Q: What does ML-r²SCAN with HSE06's shift give for amorphous 49HfO2-43GeO2-8TiO2 (mol%) (remark: a learned potential made the glass; this method failed a lab check)?
A: The estimated Tauc-plot optical bandgap is 4.7 eV.

Q: What does ML-r²SCAN with HSE06's shift give for a-Si0.91Ba0.09O0.995N0.61 (remark: a learned potential made the glass; this method failed a lab check)?
A: The estimated Tauc-plot optical bandgap is 5.2 eV.

Task: estimate the ML-r²SCAN with HSE06's shift result for amorphous 53.3SrO-31.8HfO2-12.3SiO2-2.6Nb2O5 (mol%) (remark: a learned potential made the glass; this method failed a lab check).
Answer: estimated Tauc-plot optical bandgap 5.0 eV

Task: estimate the ML-r²SCAN with HSE06's shift result for amorphous 50.3SrO-19.8Ta2O5-29.9ZrO2 (mol%) (remark: a learned potential made the glass; this method failed a lab check).
Answer: estimated Tauc-plot optical bandgap 5.2 eV

Q: What does ML-r²SCAN with HSE06's shift give for amorphous Si97Zn3 oxynitride with 40% N (remark: a learned potential made the glass; this method failed a lab check)?
A: The estimated Tauc-plot optical bandgap is 5.1 eV.

Task: estimate the ML-r²SCAN with HSE06's shift result for amorphous Si79Cr21 oxide (remark: a learned potential made the glass; this method failed a lab check).
Answer: estimated Tauc-plot optical bandgap 4.6 eV

Task: estimate the ML-r²SCAN with HSE06's shift result for a-Sr20Te48Se32 (remark: a learned potential made the glass; this method failed a lab check).
Answer: estimated Tauc-plot optical bandgap 1.0 eV

Task: estimate the ML-r²SCAN with HSE06's shift result for a-Hf0.41Al0.34B0.25O1.326N0.253 (remark: a learned potential made the glass; this method failed a lab check).
Answer: estimated Tauc-plot optical bandgap 4.6 eV